Neural-network predictions for real and hypothetical materials (not first-principles results):

Cr3Ni6Rh2 (#2) by ML-r2SCAN -> modulus of elasticity in shear 91 GPa
La7Y5Nb4O28 (Pm) by ML-r2SCAN -> modulus of elasticity in shear 66 GPa
AgMg2AlS4 (#121) by ML-r2SCAN+rVV10 -> modulus of elasticity in shear 20.4 GPa
KAsN2 (#122) by ML-r2SCAN+rVV10 -> modulus of elasticity in shear 54 GPa
Zr9AlTe20Ir8Pt (#1) by ML-r2SCAN+rVV10 -> modulus of elasticity in shear 36.4 GPa
CoSbS2 (#166) by ML-r2SCAN -> modulus of elasticity in shear 35.4 GPa
Sb3AsS6 (#36) by ML-r2SCAN+rVV10 -> modulus of elasticity in shear 10.0 GPa
Sr2MgH6 (Fm-3m) by ML-r2SCAN+rVV10 -> modulus of elasticity in shear 31.9 GPa
Sc7Al2Cr3N7 (#12) by ML-r2SCAN+rVV10 -> modulus of elasticity in shear 123 GPa
TiAu8Zn2 (#12) by ML-r2SCAN -> modulus of elasticity in shear 29.7 GPa
CsPrZnNi3 (Cmcm) by ML-r2SCAN+rVV10 -> modulus of elasticity in shear 15.5 GPa
Nb2VAlGa8 (#191) by ML-r2SCAN -> modulus of elasticity in shear 75 GPa
Hg2GeSe3 (#44) by ML-r2SCAN+rVV10 -> modulus of elasticity in shear 12.0 GPa
SrNd2Ga3B3O13 (Fd-3m) by ML-r2SCAN -> modulus of elasticity in shear 102 GPa
CrHf4N3 (#57) by ML-r2SCAN -> modulus of elasticity in shear 139 GPa
SrCa2V4Ag5Ru5 (#156) by ML-r2SCAN -> modulus of elasticity in shear 34.8 GPa
WO2F (#123) by ML-r2SCAN+U -> modulus of elasticity in shear 97 GPa
ZrTi2C (#59) by ML-r2SCAN -> modulus of elasticity in shear 69 GPa
Ag7Zn(P2O7)4 (#5) by ML-r2SCAN+rVV10 -> modulus of elasticity in shear 32.6 GPa
CaMgO2 (#5) by ML-r2SCAN+U -> modulus of elasticity in shear 59 GPa
SrIrCuGa (#160) by ML-r2SCAN -> modulus of elasticity in shear 29.8 GPa
Hf2Sc2AgSbS9 (P-31m) by ML-r2SCAN -> modulus of elasticity in shear 20.3 GPa
TiW3N6 (#193) by ML-r2SCAN -> modulus of elasticity in shear 162 GPa
Co13Ni16 (#47) by ML-PBEsol -> modulus of elasticity in shear 109 GPa